| Crystal | Symmetry | System | Theory | Remark | Result |
|---|---|---|---|---|---|
| Mg3Ga6SiGe2As12 | No. 14 | - | ML-r2SCAN | - | optical dielectric constant calculated with r2SCAN 10.9 |
| crystalline Mo3Rh on a ZrO2 substrate | - | - | ML-r2SCAN | a learned potential made the glass; this method failed a lab check | effective metal work function 4.07 eV |
| Ca | No. 194 | La in dilute solid solution | ML-r2SCAN | - | solution energy E_sol (elemental solute reference) 0.50 eV |
| Pd2Ge (10-10) deposited on ScAlN2 (100) [wurtzite (11-20)] | - | - | ML-r²SCAN+rVV10 | this method failed a lab check | W_sep 2.13 J/m^2 |
| Mg3Si6P8 | No. 205 | - | ML-r2SCAN | without LO-TO splitting | top zone-centre optical mode 508 1/cm |
| Pt11GaMn24 | No. 10 | - | ML-r2SCAN | - | heat of formation -0.51 eV/atom |
| LaGaTeO6 | No. 163 | neutral O vacancy defect, O-rich regime | ML-r2SCAN | - | formation energy 3.25 eV |
| (010)-oriented RaSrAs6 surface | No. 8 | - | ML-r2SCAN | - | surface energy σ 0.59 J/m^2 |